Predictions of a model fitted to DFT for real and hypothetical materials (not calculations).

Calculations on LiAlGe in P4/nmm with ML-DFT-r2SCAN yield a room-temperature resistivity of 64 uOhm cm.

With ML-DFT-r2SCAN, we obtain for La2Pd6Au in P-3m1 a room-temperature resistivity of 17.7 uOhm cm.

Calculations on Sc8CS3 in R-3m with ML-DFT-PBEsol yield a room-temperature resistivity of 49 uOhm cm.

Calculations on MnCu3As2 in Cmmm with ML-DFT-r2SCAN yield a room-temperature resistivity of 37.5 uOhm cm.

Calculations on LaMg2 in Fd-3m with ML-DFT-r2SCAN yield a room-temperature resistivity of 59 uOhm cm.

Calculations on VRu3 in P-6m2 with ML-PBEsol + SOC yield a room-temperature resistivity of 18.6 uOhm cm.

Calculations on Ge5Se6 in C2/m with ML-DFT-r2SCAN yield a room-temperature resistivity of 88 uOhm cm.

Calculations on HfMg4Ti2 in P1 with ML-DFT-r2SCAN yield a room-temperature resistivity of 64 uOhm cm.

With ML-DFT-r2SCAN, we obtain for Hf9TiB2N8 in Immm a room-temperature resistivity of 23.4 uOhm cm.

With ML-DFT-r2SCAN, we obtain for Y2RhGa6 in P-3m1 a room-temperature resistivity of 39.2 uOhm cm.

Calculations on Ca4AcMg16Ir3Au4 in P3m1 with ML-DFT-r2SCAN yield a room-temperature resistivity of 32.0 uOhm cm.

Calculations on KAg9Zn2 in I4_1/amd with ML-DFT-r2SCAN yield a room-temperature resistivity of 10.1 uOhm cm.

Calculations on AsMg2 in P6_3/mmc with ML-DFT-r2SCAN yield a room-temperature resistivity of 45.3 uOhm cm.

With ML-DFT-PBEsol, we obtain for VNi3Al2 in P4/mmm a room-temperature resistivity of 20.0 uOhm cm.

With ML-DFT-r2SCAN, we obtain for ZrTaO in P4/nmm a room-temperature resistivity of 28.7 uOhm cm.

With ML-DFT-r2SCAN, we obtain for TbRu2Si2 in I4/mmm a room-temperature resistivity of 14.5 uOhm cm.